Estimated by a model fitted to DFT

* orthorhombic Zr2Se(110)/tetragonal Hf3Si2(110): ML-predicted r2SCAN+rVV10 work per unit area to separate the interface into two free surfaces 3.86 J m-2
* Im-3m Na(110) on C2/m BaBiO3(010): ML-predicted r2SCAN+rVV10 (remark: this method failed a lab check: work of separation) work per unit area to separate the interface into two free surfaces 1.6 J m-2
* β-NaN3(01-12)/tetragonal SrWO4(001): ML-predicted r2SCAN+rVV10 work per unit area to separate the interface into two free surfaces 0.5 J m-2
* orthorhombic Zr2Se(100)/fcc Cu(111): ML-predicted r2SCAN+rVV10 work per unit area to separate the interface into two free surfaces 1.91 J m-2
* trigonal Ni2In3(01-11)/InSe(0001) [P-6m2]: ML-predicted r2SCAN+rVV10 (remark: this method failed a lab check: work of separation) work per unit area to separate the interface into two free surfaces 0.45 J m-2
* P63/mmc InSe(0001) on R-3m RbSmS2(0001): ML-predicted r2SCAN+rVV10 work per unit area to separate the interface into two free surfaces 0.22 J m-2
* orthorhombic NiGe(001)/tetragonal ZnCN2(100): ML-predicted r2SCAN+rVV10 (remark: this method failed a lab check: work of separation) work per unit area to separate the interface into two free surfaces 0.52 J m-2
* Pm-3m BaNbO3(100) on Fm-3m NdN(100): ML-predicted r2SCAN+rVV10 (remark: this method failed a lab check: work of separation) work per unit area to separate the interface into two free surfaces 1.85 J m-2
* Cu3Au-type PaIr3(111)/hexagonal WC(10-11): ML-predicted r2SCAN+rVV10 work per unit area to separate the interface into two free surfaces 4.36 J m-2
* bcc Cr(111)/tetragonal InBi(001): ML-predicted r2SCAN+rVV10 work per unit area to separate the interface into two free surfaces 2.07 J m-2
* hexagonal Sr(10-10)/L12 VRh3(100): ML-predicted r2SCAN+rVV10 work per unit area to separate the interface into two free surfaces 2.47 J m-2
* R-3m PtCoO2(0001) on P-3m1 SnS2(0001): ML-predicted r2SCAN+rVV10 (remark: this method failed a lab check: work of separation) work per unit area to separate the interface into two free surfaces 2.8 J m-2
* P-3m1 SnS2(0001) on P63/mmc InGaO3(0001): ML-predicted r2SCAN+rVV10 work per unit area to separate the interface into two free surfaces 0.22 J m-2
* cubic TiCoSb(110)/monoclinic MgWO4(110): ML-predicted r2SCAN+rVV10 work per unit area to separate the interface into two free surfaces 0.98 J m-2
* cubic PbTiO3(100)/tetragonal ZnGa2Se4(100): ML-predicted r2SCAN+rVV10 work per unit area to separate the interface into two free surfaces 0.34 J m-2
* L21 Co2FeAl(110)/tetragonal V8N(110): ML-predicted r2SCAN+rVV10 work per unit area to separate the interface into two free surfaces 4.5 J m-2
* P63/mmc AlTi4N3(0001) on Cmc21 Cs2Se3(110): ML-predicted r2SCAN+rVV10 (remark: this method failed a lab check: work of separation) work per unit area to separate the interface into two free surfaces 1.43 J m-2
* bcc Ta(111)/AlB2-type ThNi2(0001): ML-predicted r2SCAN+rVV10 work per unit area to separate the interface into two free surfaces 4.54 J m-2
* fcc Pt(110)/trirutile Bi2MgO6(110): ML-predicted r2SCAN+rVV10 (remark: this method failed a lab check: work of separation) work per unit area to separate the interface into two free surfaces 2.5 J m-2
* interface between Cu(001) and CaCO3(10−14) (calcite type): ML-predicted r2SCAN+rVV10 (remark: this method failed a lab check: a work of adhesion's change between two substrates) reversible work per unit area to separate the interface into two free surfaces 0.69 J m-2
* cubic Mo3Ga(100)/hexagonal Nb3Te4(10-10): ML-predicted r2SCAN+rVV10 work per unit area to separate the interface into two free surfaces 2.33 J m-2
* cubic TiN(100)/hexagonal MoTe2(0001): ML-predicted r2SCAN+rVV10 (remark: this method failed a lab check: work of separation) work per unit area to separate the interface into two free surfaces 0.74 J m-2
* I4/mmm Ca4Bi2O(001) on P63/mmc TlInS2(0001): ML-predicted r2SCAN+rVV10 work per unit area to separate the interface into two free surfaces 0.33 J m-2
* hexagonal NiSb(10-11)/cubic GaSb(100): ML-predicted r2SCAN+rVV10 (remark: this method failed a lab check: work of separation) work per unit area to separate the interface into two free surfaces 1.71 J m-2